Crystal & Space group & Case & Functional & Surface energy [J/m2] \\
\hline
orthorhombic HoCoNi₂B₂ & Cmmm & (021) surface & ML-r2SCAN & 2.4 \\
AgNb3Se6 & Cmc21 & (010) surface & ML-r2SCAN & 0.2 \\
tetragonal SrCu₂InS₄ & I4̄2m & (112) surface & ML-r2SCAN & 0.5 \\
cubic MgRhIn₂ & Fm3̄m & (111) surface & ML-r2SCAN+rVV10 & 0.9 \\
SrZr(BO3)2 & P-31c & (10-12) surface & ML-r2SCAN & 0.8 \\
LiFe4Cl4 & P21/m & (001) surface & ML-r2SCAN & 0.0 \\
monoclinic WCo₆Al₃ & P2₁/m & (010) surface & ML-r2SCAN & 2.4 \\
orthorhombic Co₃Al₅ & Cmmm & (021) surface & ML-r2SCAN & 2.0 \\